formula, symmetry, method, energy of formation [eV/atom]
ZnNa2Ba2O2Se2, Cmce, ML-DFT (r2SCAN), -1.9
Zn2Ca4Sr, P2_1/m, ML-DFT (r2SCAN), -0.1
AuBaCsTeO6, P4/nmm, ML-DFT (r2SCAN), -1.4
Pd6WTa, P-6m2, ML-DFT (r2SCAN), -0.2